* In4Cu3Sb3Se7S3 in #2: ML-r²SCAN shear modulus 18.6 GPa
* amorphous (Y0.51In0.49)2O3: ML-r²SCAN (remark: a learned potential made the glass) static k value 17.4
* CaCeAgTe3 in P21/m, Ag vacancy: ML-HSE (remark: further charges may be stable) acceptor level (−1/0) above E_v 0.10 eV
* interface of ZnTe0.3125S0.6875 with GaAs, (001) orientation, at the in-plane lattice constant of GaP: ML-HSE06 + spin-orbit coupling (remark: this method failed a lab check) valence band offset E_v(first layer) − E_v(second layer) -0.56 eV
* monolayer α-In2Se3 (octahedral In down) on As(01-12): ML-r²SCAN+rVV10 energy per unit area to separate the interface into unrelaxed slabs 0.35 J m-2
* C10H16Li4Hf2O10 in #2: ML-HSE high-frequency relative permittivity 2.54
* SrTiO3/Sr0.5Pb0.5TiO3 on CaTiO3(001): an ML model of a dielectric-dependent hybrid + spin-orbit coupling (remark: this method failed a lab check) valence band offset E_v(first layer) − E_v(second layer) -1.17 eV
* β-Al0.25In0.25Ga1.5O3/β-Al0.75Ga1.25O3 on β-Al1.25In0.25Ga0.5O3(001): an ML model of a dielectric-dependent hybrid + spin-orbit coupling (remark: this method failed a lab check) conduction band offset E_c(second layer) − E_c(first layer) 0.68 eV
* amorphous arsenic-tellurium-selenium (8 at.% As, 81 at.% Te and 11 at.% Se): ML-r²SCAN+rVV10 (remark: a learned potential made the glass) Young's modulus 18.5 GPa
* orthorhombic Ba2ZnAs2(110)/cubic GaP(110): ML-r²SCAN+rVV10 with HSE06 band edges valence band offset E_v(film) − E_v(substrate) 1.16 eV
* Lu4BiTa11O36 (-111) surface in #2: ML-r²SCAN surface energy per unit area 1.15 J m-2
* C20Cl16N14Ni in #2: ML-r²SCAN+rVV10 electron effective mass m* 12.6 m_0
* Ca3Al2P4 in C2/c, interstitial P: ML-r²SCAN with HSE06 band edges (remark: further charges may be stable) donor level (0/+1) above E_v 0.56 eV
* MnZnTe2 in P-4m2: ML-r²SCAN+rVV10 incompressibility 46.3 GPa
* interface of Ba0.5Ca0.5Hf0.25Ti0.75O3 with SrZrO3, (001) orientation, at the in-plane lattice constant of AcScO3: an ML model of a dielectric-dependent hybrid + spin-orbit coupling (remark: this method failed a lab check) valence band offset E_v(first layer) − E_v(second layer) 0.67 eV
* BaCr2Bi2 in I4/mmm: ML-r²SCAN average linear thermal expansivity at room temperature 17.4 ppm/K
* foordite (SnNb2O6), H_{O} defect, in the growth limit that most favours this defect: ML-r²SCAN with HSE06 band edges (remark: further charges may be stable) formation energy (E_F = E_g/2) 0.83 eV
* amorphous Zr33.4La6.8O25.1N34.7: ML-r²SCAN (remark: a learned potential made the glass) static k value 29.4
* orthorhombic PdSe2(001) contacted by CsCl-type NdHg(100): ML-r²SCAN+rVV10 with HSE06 band edges (remark: this method failed a lab check; 4f levels left out) n-type Schottky barrier 0.25 eV
* SrWO3 in Pm-3m, (110) surface: ML-r²SCAN+rVV10 surface energy per unit area 1.66 J m-2
* CdZn7Se8 in F-43m, Al on Zn's site: ML-r²SCAN with HSE06 band edges (remark: further charges may be stable) donor level (0/+1) above E_v 2.17 eV
* Zr8Bi (112) surface in #139: ML-r²SCAN+rVV10 work function φ 3.69 eV
* InGa7As8 in #216, Si_{As} defect: ML-r²SCAN with HSE06 band edges (remark: further charges may be stable) acceptor level (−1/0) above E_v 0.02 eV
* amorphous Ti-doped B2O3 (10 cation % Ti): ML-r²SCAN with HSE06's shift (remark: a learned potential made the glass; this method failed a lab check) predicted optical band gap E_g from the Tauc plot 5.14 eV
* amorphous Si-B-Ti-O (cation ratio Si:B:Ti = 53:39:8): ML-r²SCAN+rVV10 (remark: a learned potential made the glass) density ρ 2.16 g/cm^3
* Sr3Sc3AgAs4O15 in #45, at T = 300 K: ML-r²SCAN isotopically pure κ_ph 1.19 W m-1 K-1
* Al2TeSe2 (110) surface in #36: ML-r²SCAN VBM depth below vacuum 6.03 eV
* Ti3CSbF in #44: ML-r²SCAN unscreened plasma frequency 2.54 eV
* CuSnGaSe3 in #8: ML-r²SCAN+rVV10 shear modulus 21.5 GPa
* LaGe in #141: ML-r²SCAN shear modulus 34.5 GPa
* S solute in Ni at 500 K: ML-r²SCAN segregation free energy at grain boundaries (ΔF_seg) -1.26 eV
* La2Mg4Al3Ga3 in R-3m, (0001) surface: ML-RPBE hydrogen adsorption energy calculated with the RPBE functional -0.09 eV